These calculated values have been blurred a little, so none is exact.

With exchange and correlation described by approximate r²SCAN with HSE06 band edges, the Schottky barrier Φ_n for the 3C-SiC(110)/platinum interface (remark: this method failed its lab check) is about 0.78 eV.
The approximate DFT-r2SCAN number for the site energy w.r.t. the main interface site (substitutional, 1st Si atomic layer) of In in place of Ge or Si at the interface of Si0.5Ge0.5 on Si(001) (1.69×10¹⁴ per cm²) (remark: the alloy is an ordered stand-in) is 0.1 eV.
In the case of Hf hopping between interstitial positions in hexagonal La₂O₃ (P-3m1, +4 charge state), the E_m in the (0 0 1) plane from approximate DFT-r2SCAN is 1.5 eV.
For a system consisting of S in place of N at the interface of Al0.25Ga0.75N on GaN(0001) (2.85×10¹⁴ per cm²), the approximate DFT-HSE06 energy of partitioning from GaN into Al₀.₂₅Ga₀.₇₅N is 0.08 eV.
The approximate r²SCAN+rVV10 with HSE06 band edges number for the valence-band offset (Si₃Ge minus BiOF) of the Si₃Ge(110) (P-4m2) [diamond structure (100)]/bismuth oxyfluoride (001) (P4/nmm) heterointerface is about 2.17 eV.
We report the approximate r²SCAN+rVV10 unrelaxed work of adhesion for a titanium(11-20) contact to 1L-HfSe₂ (remark: the sheet didn't stay whole) as about 2.87 J/m².
When GaN/In0.1875Al0.0625Ga0.75N on ZnO(0001) (remark: this method failed a lab check: barrier for holes) is treated with approximate HSE06 with spin–orbit coupling, the valence-band offset (GaN minus In₀.₁₈₇₅Al₀.₀₆₂₅Ga₀.₇₅N) is about -0.03 eV.
The approximate PBE0 number for the (2+/1+) defect level above the top of the valence band of a pair made of substitutional O on the F site and a H interstitial in calcium fluoride CaF₂ (Fm-3m) is 1.63 eV.
Approximate r²SCAN (VASP, relaxed, k points: 4) | As substituting for Ge in plane 4 (site 3, 1 Ge and 3 Si neighbors) at the a-Ti₀.₅₀(Si,Ge)0.50/Si₀.₅Ge₀.₅ interface, sample 6 | electron Schottky barrier shift Δφ_Bn | about -0.7 eV
System: a pair made of a substitutional N dopant and a substitutional Si dopant in diamond-cubic Ge; functional: approximate DFT-r2SCAN; E_bind ((N_Ge–Si_Ge)• formed from N_Ge• + Si_Ge×, positive = bound): about -0.07 eV.
We consider C migration by the interstitial mechanism in Ga2O3 (C2/m, β-phase, charge 0), for which the approximate DFT-HSE06 migration barrier E_m in the [0 1 0] direction is about 1.3 eV.
